Calculated results with some random noise added

At the approximate HSE06 level, the V(O)-C(O) associate in ferroelectric orthorhombic HfO2 shows a binding energy (positive if they attract) (between neutral defects) of 2.97 eV. At the approximate HSE06 level, the V(Si)-C(Si) associate in 4H-SiC (remark: C_Si–v_Si can rearrange into a lower defect; v_Si can rearrange into a lower defect) shows a binding energy (positive if they attract) (C_Si(0) + v_Si(-1) → C_Si–v_Si(-1)) of 0.46 eV. According to approximate HSE06, the point defect Mg(Hf) in ordered Hf0.5Zr0.5O2 (space group Pc, monoclinic) (ordered alloy phase) (remark: the host may rearrange around Mg_Hf(0)) has a transition level above valence band (0/-1) of 1.56 eV. At the approximate HSE06 level, Mg on Ga's site next to a vacancy of Ga in wurtzite GaN (space group P63mc) (remark: the host may rearrange around Mg_Ga–v_Ga(+1); the host may rearrange around Mg_Ga–v_Ga(0); Mg_Ga–v_Ga can rearrange into a lower defect) shows a transition level above valence band (+1/0) of 0.91 eV. At the approximate HSE06 level, the N(i)-As(Si) associate in diamond cubic Si (space group Fd-3m, cubic) shows a binding energy (positive if they attract) (between neutral defects) of 1.13 eV. According to approximate HSE06, the V(O)-C(O) associate in c-In2O3 (remark: C_O–v_O(+8) may not be converged; C_O–v_O(+6) may not be converged; the host may rearrange around C_O–v_O(+8)) has a transition level above valence band (+8/+6) of 0.28 eV. According to approximate HSE06, the V(O)-Zr(Si) associate in alpha-quartz SiO2 has a binding energy (positive if they attract) (between neutral defects) of 0.1 eV. According to approximate HSE06, the Ga(i)-Mg(Ga) associate in β-Ga2O3 has a binding energy (positive if they attract) (Mg_Ga(-1) + Ga_i(+1) → Mg_Ga–Ga_i(0)) of 0.56 eV. At the approximate HSE06 level, Cl on O's site in monoclinic ZrO2 (space group P21/c) shows a transition level above valence band (0/-1) of 5.14 eV.